Rough figures, taken from calculations and perturbed at random

## anatase (titanium dioxide), vacancy-Y pair (Va_O–Y_Ti)
approximate HSE results
remark: Y_Ti–v_O(+1) is lower with its parts further apart
ε(+/2+) − Ev: 0.93 eV

## hexagonal gallium nitride, Sn-F pair (Sn_Ga–F_N)
approximate HSE results
binding energy (positive means attraction) for Fermi energy at the conduction band edge: 1.5 eV

## orthorhombic disilicon dinitride oxide, Pt hopping between interstitial positions, net charge 0
approximate r²SCAN results
Em along [0 0 1]: 0.75 eV

## monoclinic zirconia, Ta-Mg pair (Ta_Zr–Mg_Zr)
approximate HSE results
ε(2−/−) − Ev: 5.29 eV

## diamond-cubic germanium, O-O pair (O_i–O_i)
approximate HSE results
binding energy (positive means attraction) for O_i^0 + O_i^0 ⇌ (O_i-O_i)^0: 0.62 eV

## cubic cadmium telluride, H-P pair (H_i–P_Te)
approximate HSE results
binding energy (positive means attraction) for P_Te^- + H_i^+ ⇌ (P_Te-H_i)^0: 1.18 eV

## monoclinic hafnium oxide, Y-Sn pair (Y_Hf–Sn_Hf)
approximate HSE results
ε(0/+) − Ev: 0.01 eV

## wurtzite zinc oxide in P6_3mc, Sn-Sn pair (Sn_Zn–Sn_Zn)
approximate HSE results
remark: Sn_Zn–Sn_Zn(+4) may not be converged
binding energy (positive means attraction) for Fermi energy at the valence band edge: -1.22 eV

## 4H-silicon carbide, O-Ge pair (O_C–Ge_Si)
approximate HSE results
binding energy (positive means attraction) for Ge_Si^0 + O_C^0 ⇌ (Ge_Si-O_C)^0: 0.63 eV

## alpha-alumina, vacancy-N pair (Va_O–N_O)
approximate HSE results
ε(3+/4+) − Ev: 1 eV

## wurtzite aluminum nitride in P6_3mc, Be-Be pair (Be_Al–Be_Al)
approximate HSE results
remark: the host may rearrange around Be_Al–Be_Al(+1)
binding energy (positive means attraction) for Be_Al^0 + Be_Al^0 + h⁺ ⇌ (Be_Al-Be_Al)^+: 1.18 eV

## rutile germanium dioxide in P4_2/mnm, vacancy-N pair (Va_O–N_O)
approximate HSE results
remark: N_O–v_O(+4) may not be converged
binding energy (positive means attraction) for N_O^2+ + Va_O^2+ ⇌ (N_O-Va_O)^4+: 0.56 eV